Surrogate-model predictions (not simulated directly):

According to ML-r2SCAN+rVV10, a neutral Zn vacancy in zinc telluride in P6_3mc (Zn-rich regime) has a defect formation energy of 2.45 eV.

According to ML-r2SCAN+rVV10 with HSE06 band edges, C2/m Ni3Sn4(100) on P63/mmc MoS2(0001) (remark: this method failed a lab check) has an electron barrier of 0.54 eV.

At the ML-r2SCAN+rVV10 level, the (010) surface of Zn2Cu2ZrO4 in C222 shows a surface energy of 0.85 J/m².

According to ML-DFT (r2SCAN), USe2O9 in P-1 has an electronic permittivity by r2SCAN of 3.06.